Estimates for ideal, clean interfaces

surrogate r2SCAN+rVV10 gives ZrB₂(0001) (P6/mmm) covered by Be(10-10) (P6₃/mmc) a work of separation of 4.1 J/m². surrogate r2SCAN+rVV10 predicts that Sr₃V₂O₈(0001) (R-3m) covered by CoF₂(101) (P4₂/mnm) has a work of separation of 0.9 J/m². surrogate r2SCAN+rVV10 gives SrS(100) (Fm-3m) covered by In₄Te₃(010) (Pnnm) a work of separation of 0.3 J/m². surrogate r2SCAN+rVV10 predicts that AlNbO₄(001) (C2/m) covered by Ba₂ZrO₄(001) (I4/mmm) has a work of separation of 0.7 J/m². surrogate r2SCAN+rVV10 gives BiInO₃(010) (Pna2₁) covered by CuS₂(110) (Pa-3) (remark: this method failed a lab check: work of separation) a work of separation of 1.1 J/m². surrogate r2SCAN+rVV10 predicts that AlPO₄(10-10) (P3₁21) covered by TiAl₃(101) (I4/mmm) (remark: this method failed a lab check: work of separation) has a work of separation of 1.1 J/m². surrogate r2SCAN+rVV10 predicts that Sn(100) on top of Al-terminated 211 MAX-type Ti₂AlC(0001) (remark: this method has passed no lab check, and failed one on pairs that react) has a work of separation of 1.5 J/m². surrogate r2SCAN+rVV10 gives RbTmS₂(10-11) (R-3m) covered by TaB(010) (Cmcm) (remark: this method failed a lab check: work of separation) a work of separation of 1.5 J/m². surrogate r2SCAN+rVV10 gives PtF₄(110) (Fdd2) covered by NaHF₂(01-12) (R-3m) a work of separation of 0.9 J/m². surrogate r2SCAN+rVV10 gives F-43m CdTe(110) on Fm-3m LiBr(110) a work of separation of 0.2 J/m². surrogate r2SCAN+rVV10 predicts that KMgF₃(100) (Pm-3m) covered by Ba₂In₂O₅(100) (Ima2) has a work of separation of 0.9 J/m². surrogate r2SCAN+rVV10 gives Fm-3m Al(111) on Pnma NiSi(111) a work of separation of 3.1 J/m². surrogate r2SCAN+rVV10 predicts that NbIr(101) (P4/mmm) covered by Ta₂C(10-10) (P-3m1) has a work of separation of 5.4 J/m². surrogate r2SCAN+rVV10 predicts that LaVO₄(001) (P2₁/c) covered by TmAu(110) (Pm-3m) (remark: this method failed a lab check: work of separation) has a work of separation of 1.6 J/m². surrogate r2SCAN+rVV10 gives ZrN(100) (Fm-3m) covered by Pt(100) (Fm-3m) a work of separation of 3.9 J/m². surrogate r2SCAN+rVV10 predicts that I4/mmm Pa(101) on I-42m Cu2ZnGeS4(103) (remark: this method failed a lab check: work of separation) has a work of separation of 3.6 J/m². surrogate r2SCAN+rVV10 gives Co₂MnAl(110) (Fm-3m) covered by Ni₃Se₂(10-11) (R32) a work of separation of 2.1 J/m². surrogate r2SCAN+rVV10 gives Fm-3m Rh(111) on Pm-3m PrHg(100) a work of separation of 4.2 J/m². surrogate r2SCAN+rVV10 gives Co(111) (Fm-3m) covered by TiB₂(10-12) (P6/mmm) a work of separation of 4.3 J/m². surrogate r2SCAN+rVV10 predicts that InN(11-20) (P6₃mc) covered by ZrB₂(11-20) (P6/mmm) (remark: this method failed a lab check: work of separation) has a work of separation of 3.3 J/m². surrogate r2SCAN+rVV10 predicts that WN(10-10) (P-6m2) covered by Ti₂O(10-10) (P-3m1) has a work of separation of 4.3 J/m². surrogate r2SCAN+rVV10 gives Pm-3m FeRh(100) on P42/mnm SnO2(100) (remark: this method failed a lab check: work of separation) a work of separation of 3 J/m². surrogate r2SCAN+rVV10 predicts that Fm-3m HgPo(110) on Immm Nb3B4(001) has a work of separation of 2.8 J/m². surrogate r2SCAN+rVV10 gives TiAl(110) (P4/mmm) covered by Lu(10-10) (P6₃/mmc) a work of separation of 2.7 J/m². surrogate r2SCAN+rVV10 gives RuSe₂(100) (Pa-3) covered by V₃B₄(001) (Immm) (remark: this method failed a lab check: work of separation) a work of separation of 2.9 J/m². surrogate r2SCAN+rVV10 predicts that PtIn₂(110) (Fm-3m) covered by YSb(100) (Fm-3m) has a work of separation of 1.2 J/m². surrogate r2SCAN+rVV10 predicts that WO₃(001) (P4/nmm) covered by B₆O(01-12) (R-3m) has a work of separation of 1.8 J/m². surrogate r2SCAN+rVV10 predicts that ZnSnP₂(100) (I-42d) covered by BeTe(100) (F-43m) has a work of separation of 1.3 J/m². surrogate r2SCAN+rVV10 predicts that Cu₁₅Si₄(110) (I-43d) covered by TaSi₂(10-10) (P6₄22) has a work of separation of 3.8 J/m². surrogate r2SCAN+rVV10 predicts that Ag(001) on top of wurtzite-type GaN(11−20) (remark: this method failed its lab check) has a work of separation of 1.2 J/m². surrogate r2SCAN+rVV10 gives Al(111) on B-ended ScB2(0001) (aluminium diboride structure) (remark: this method has passed no lab check, and failed one on pairs that react) a work of separation of 3.7 J/m². surrogate r2SCAN+rVV10 gives Rb₂Se(111) (Fm-3m) covered by ZrB₂(0001) (P6/mmm) (remark: this method failed a lab check: work of separation) a work of separation of 0.4 J/m².